Rough figures, taken from calculations and perturbed at random.

Using approximate r2SCAN+rVV10 with HSE06 band edges, we find that the CBM of phosphorene relative to MoSSe for 1L-phosphorene/1L-MoSSe is about -0.7 eV.
The approximate r2SCAN+rVV10 with HSE06 band edges prediction for the CBM of MoS2 relative to WS2 of MoS2 on WS2 is about -0.51 eV.
The entry for 1L-PtSTe/1L-WSi2N4 records the approximate r2SCAN+rVV10 with HSE06 band edges CBM of PtSTe relative to WSi2N4 as -0.45 eV.
When 1L-phosphorene/1L-PtSe2 is treated with approximate r2SCAN+rVV10 with HSE06 band edges, the CBM of phosphorene relative to PtSe2 is 0.27 eV.
The approximate r2SCAN+rVV10 with HSE06 band edges CBM of MoTe2 relative to ZnPS3 for 1L-MoTe2/1L-ZnPS3 is -0.58 eV.
For a system consisting of InSe on GeH, the approximate r2SCAN+rVV10 with HSE06 band edges CBM of InSe relative to GeH is -1.2 eV.
For MoS2 on MgPSe3, the CBM of MoS2 relative to MgPSe3 expected from approximate r2SCAN+rVV10 with HSE06 band edges is -0.82 eV.
With the approximate r2SCAN+rVV10 with HSE06 band edges functional, the CBM of PtSSe relative to MgPSe3 for 1L-PtSSe/1L-MgPSe3 works out to about -0.2 eV.
The approximate r2SCAN+rVV10 with HSE06 band edges value of the CBM of MoTe2 relative to MgPSe3 for 1L-MoTe2/1L-MgPSe3 is about -0.3 eV.
In this work, the CBM of Mg(OH)2 relative to BiClTe for Mg(OH)2 on BiClTe at the approximate r2SCAN+rVV10 with HSE06 band edges level is 3.49 eV.
Applied to 1L-LaOCl/1L-TeO2, approximate r2SCAN+rVV10 with HSE06 band edges gives the CBM of LaOCl relative to TeO2 as about 0.97 eV.
In the case of 1L-arsenene/1L-InSe, the CBM of arsenene relative to InSe from approximate r2SCAN+rVV10 with HSE06 band edges is about -0.03 eV.
According to approximate r2SCAN+rVV10 with HSE06 band edges, the CBM of PtSSe relative to Mo0.75W0.25Te2 for PtSSe on Mo0.75W0.25Te2 equals -0.08 eV.
Property: CBM of PdSe2 relative to MoSe2; system: PdSe2 on MoSe2; approximate r2SCAN+rVV10 with HSE06 band edges value: about 0.24 eV.
